Estimates for ideal, clean interfaces

Task: estimate the estimated r2SCAN+rVV10 result for NiSi(210) (MnP structure) with a Rh(111) overlayer (remark: this method has passed no lab check, and failed one on pairs that react).
Answer: work of separation W_sep 4.21 J/m2

Task: estimate the estimated r2SCAN+rVV10 result for P4/mmm CoPt(001) on Im-3m W(100).
Answer: work of separation W_sep 5.28 J/m2

Q: What does estimated r2SCAN+rVV10 give for Nb₃Au(110) [Pm3̄n] deposited on LiZn(110) [Fd3̄m]?
A: The work of separation W_sep is 2.79 J/m2.

Task: estimate the estimated r2SCAN+rVV10 result for BaS(100) [Fm3̄m] deposited on Ca₄Sb₂O(001) [I4/mmm].
Answer: work of separation W_sep 1.04 J/m2